Estimated by a model fitted to DFT

[ML-estimated HSE06] cubic InP (F-43m), vacancy of P next to interstitial O: binding energy (positive if they attract) (Fermi level at the valence band's top) = 0.75 eV
[ML-HSE06] wurtzite AlN, In occupying one Al site adjacent to a vacant N site: energy lowering upon pairing, In_Al(0) + v_N(0) → In_Al–v_N(0) = 1.17 eV
[ML-HSE06] cubic BAs (F-43m), Na on the B sublattice and substitutional Zn on the B site side by side: reaction energy gain for Na_B(0) + Zn_B(-1) → Na_B–Zn_B(-1) = 0.37 eV
[ML-HSE06] Si-I, interstitial Li beside Te replacing a Si atom: binding energy of the pair in charge state +1 = 0.43 eV
[surrogate HSE06] zinc-blende ZnSe (F-43m), complex of As replacing a Se atom and a N atom occupying a Se site: binding energy when E_F lies at the valence band's top = 0.87 eV
[ML-predicted HSE06] α-quartz SiO2, 1NN complex of the Y-on-Si substitution with a single Zn atom replacing Si: binding energy (positive if they attract) (between neutral defects) = 2.06 eV
[estimated HSE06] hexagonal BN, nearest-neighbor pair of an extra, interstitial C atom and Cd in place of one B atom: binding energy of the -2 complex = 0.18 eV
[estimated HSE06] beta-Ga2O3, extra Ga atom between lattice sites in the first coordination shell of the P-on-Ga substitution: binding energy in the neutral charge state = 1.63 eV
[ML-HSE06] alpha-Al2O3 (R-3c), nearest-neighbour pair of C at a site normally held by O and interstitial K: fixed-charge binding energy (q = +7) = -1.8 eV
[ML-estimated HSE06] wurtzite GaN, one N atom in an interstitial position paired with interstitial Ga at nearest-neighbour distance: charge-neutral pair binding energy = 3.03 eV
[ML-estimated HSE06] bixbyite In2O3, nearest-neighbour pair of Ti substituting for In and the Ti-on-In substitution: binding energy (positive if they attract) (between neutral defects) = -0.25 eV
[ML-predicted HSE06] germanium, Si replacing a Ge atom next to Ti replacing a Ge atom: binding energy of the pair in charge state 0 = -0.01 eV
[surrogate HSE06] 4H-SiC, single Be atom replacing Si and the N_i defect side by side: pair binding energy (Be_Si(0) + N_i(+1) → Be_Si–N_i(+1)) = 3.28 eV
[ML-predicted HSE06] monoclinic ZrO2, Cd on Zr's site next to Cu on Zr's site: binding energy (positive if they attract) (Cd_Zr(-1) + Cu_Zr(-1) → Cd_Zr–Cu_Zr(-2)) = 0.8 eV
[ML-HSE06] polar orthorhombic HfO2, B_Hf-Nb_Hf pair: binding energy (positive if they attract) (B_Hf(+2) + Nb_Hf(+1) → B_Hf–Nb_Hf(+3)) = 0.25 eV
[surrogate HSE06] zinc-blende SiGe (F-43m), Ga on Si's site next to Pd on Ge's site, an ordered alloy: binding energy (positive if they attract) (Fermi level at the valence band's top) = 0.63 eV
[ML-estimated HSE06] zincite (ZnO), As on Zn's site next to C on O's site: binding energy of the neutral pair = 2.42 eV
[ML-predicted HSE06] sphalerite ZnTe, Al on Zn's site next to Mg on Zn's site: neutral-state association energy = 0.07 eV
[ML-estimated HSE06] diamond, complex of Ge substituting for C and Te on the C site: charge-neutral pair binding energy = -1.13 eV
[ML-predicted HSE06] rutile GeO2, extra, interstitial carbon atom beside a missing oxygen atom: binding energy associated with v_O(+2) + C_i(+2) → v_O–C_i(+4) = -0.02 eV
[estimated HSE06] α-SnO, substitutional Ti on the Sn site and the Ta-on-Sn substitution side by side: binding energy (positive if they attract) (Ta_Sn(+1) + Ti_Sn(0) → Ta_Sn–Ti_Sn(+1)) = 0.01 eV
[ML-predicted HSE06] 2H-WSe2 (P63/mmc), titanium in place of one tungsten atom beside lutetium in place of one tungsten atom: binding energy with the Fermi level at the conduction band's bottom = -1.46 eV